Machine-learning estimates, not calculations

* P63/mmc Cd(0001) on P42/mnm Ti2N(110): ML-estimated r2SCAN+rVV10 ideal work of separation (W_sep) 2.63 J/m^2
* Tl(0001)/SrF2(110) stack: ML-estimated r2SCAN+rVV10 (remark: this method failed a lab check: a work of adhesion's change between two substrates) separation work 0.34 J/m^2
* trigonal Si3N4(10-10) covered by FePt(100): ML-estimated r2SCAN+rVV10 (remark: this method failed a lab check: work of separation) ideal work of separation (W_sep) 2.66 J/m^2
* Ho2O3(110) covered by MgB2(10-11): ML-estimated r2SCAN+rVV10 (remark: this method failed a lab check: work of separation) ideal work of separation (W_sep) 1.59 J/m^2
* SnTe(110) covered by GdGaO3(001): ML-estimated r2SCAN+rVV10 ideal work of separation (W_sep) 0.52 J/m^2
* rhombohedral Ga2O3(10-11) covered by TaSb2(001): ML-estimated r2SCAN+rVV10 (remark: this method failed a lab check: work of separation) ideal work of separation (W_sep) 2.34 J/m^2
* Pt2Si(100) covered by CuAu(101): ML-estimated r2SCAN+rVV10 ideal work of separation (W_sep) 2.69 J/m^2
* TaBO4(110) covered by YIr2(111): ML-estimated r2SCAN+rVV10 (remark: this method failed a lab check: work of separation) ideal work of separation (W_sep) 2.71 J/m^2
* SrF2(111) covered by LiPd(0001): ML-estimated r2SCAN+rVV10 (remark: this method failed a lab check: work of separation) ideal work of separation (W_sep) 0.64 J/m^2
* ZrH2(112) covered by TiRu(100): ML-estimated r2SCAN+rVV10 ideal work of separation (W_sep) 3.32 J/m^2
* Ca3PN(110) covered by Gd2BiO2(001): ML-estimated r2SCAN+rVV10 (remark: this method failed a lab check: work of separation) ideal work of separation (W_sep) 1.63 J/m^2
* MgAu(100) covered by SiTe2(0001): ML-estimated r2SCAN+rVV10 ideal work of separation (W_sep) 1.6 J/m^2
* Ba2Nb5O9(001) covered by Hf3AlN(021): ML-estimated r2SCAN+rVV10 ideal work of separation (W_sep) 2.37 J/m^2
* Pm-3m YPd3(100) on Fm-3m VN(100): ML-estimated r2SCAN+rVV10 ideal work of separation (W_sep) 2.45 J/m^2
* tetragonal GeO2(100) covered by AcOBr(001): ML-estimated r2SCAN+rVV10 ideal work of separation (W_sep) 0.62 J/m^2
* Ba2SnO4(001) covered by Ca3PN(100): ML-estimated r2SCAN+rVV10 ideal work of separation (W_sep) 0.83 J/m^2